Surrogate-model predictions

the fcc Ag(111)/AuCu3-type TmIn3(111) interface was studied in estimated r2SCAN+rVV10, where its interface separation energy equals 1.76 J/m2.
the TiSi2(010) (Cmcm)/tetragonal HfO2(001) interface was studied in estimated r2SCAN+rVV10 (remark: this method failed a lab check: work of separation), where its interface separation energy equals 2.31 J/m2.
the cubic TiW(110) [bcc (110)]/hexagonal Ru(10-10) interface was studied in estimated r2SCAN+rVV10, where its interface separation energy equals 5.92 J/m2.
the rhombohedral Ba3As2O8(01-12)/tetragonal AlInP2(100) [zincblende (110)] interface was studied in estimated r2SCAN+rVV10, where its interface separation energy equals 1.37 J/m2.